Within ML-r²SCAN with HSE06's shift, amorphous Si49B34La17 oxide (remark: a learned potential made the glass; this method failed a lab check) is found to have an index of refraction at 633 nm of 1.594. Within ML-r²SCAN with HSE06's shift, a-Y0.74Mg0.26O1.37 (remark: a learned potential made the glass; this method failed a lab check) is found to have an index of refraction at 633 nm of 1.943. Within ML-r²SCAN with HSE06's shift, amorphous Mo56Si30Mg14 oxynitride with 50% N (remark: a learned potential made the glass; this method failed a lab check) is found to have an index of refraction at 633 nm of 2.293. amorphous Nb29Mo25Lu24Ti22 oxide was studied in ML-r²SCAN with HSE06's shift (remark: a learned potential made the glass; this method failed a lab check), where its index of refraction at 633 nm equals 2.092. Within ML-r²SCAN with HSE06's shift, a-Si0.47Bi0.45Ta0.08O1.815 (remark: a learned potential made the glass; this method failed a lab check) is found to have an index of refraction at 633 nm of 1.977. Within ML-r²SCAN with HSE06's shift, amorphous Al48Si47B5 oxynitride with 22% N (remark: a learned potential made the glass; this method failed a lab check) is found to have an index of refraction at 633 nm of 1.684. a-Al0.65Zr0.24B0.11O1.62 was studied in ML-r²SCAN with HSE06's shift (remark: a learned potential made the glass; this method failed a lab check), where its index of refraction at 633 nm equals 1.813. Within ML-r²SCAN with HSE06's shift, a-Te0.86Al0.14O1.93 (remark: a learned potential made the glass; this method failed a lab check) is found to have an index of refraction at 633 nm of 2.104. Within ML-r²SCAN with HSE06's shift, a-Al0.86B0.14O1.5 (remark: a learned potential made the glass; this method failed a lab check) is found to have an index of refraction at 633 nm of 1.652. a-SiBYOxNy (Si:B:Y = 51:43:6, O:N = 68:32) was studied in ML-r²SCAN with HSE06's shift (remark: a learned potential made the glass; this method failed a lab check), where its index of refraction at 633 nm equals 1.656. a-Hf0.5Si0.41Al0.09O1.955 was studied in ML-r²SCAN with HSE06's shift (remark: a learned potential made the glass; this method failed a lab check), where its index of refraction at 633 nm equals 1.798. amorphous silicon lanthanum phosphorus oxide (La/(Si+La+P) = 0.07, P/(Si+La+P) = 0.06) was studied in ML-r²SCAN with HSE06's shift (remark: a learned potential made the glass; this method failed a lab check), where its index of refraction at 633 nm equals 1.507. Within ML-r²SCAN with HSE06's shift, a-HfCaOxNy (Hf:Ca = 79:21, O:N = 50:50) (remark: a learned potential made the glass; this method failed a lab check) is found to have an index of refraction at 633 nm of 2.378. Within ML-r²SCAN with HSE06's shift, a-LaZrOxNy (La:Zr = 83:17, O:N = 45:55) (remark: a learned potential made the glass; this method failed a lab check) is found to have an index of refraction at 633 nm of 2.494. Within ML-r²SCAN with HSE06's shift, a-K0.76Si0.24O0.86 (remark: a learned potential made the glass; this method failed a lab check) is found to have an index of refraction at 633 nm of 1.617. a-C61La39 (density 2.608 g/cm³) was studied in ML-r²SCAN with HSE06's shift (remark: a learned potential made the glass; this method failed a lab check), where its index of refraction at 633 nm equals 2.68.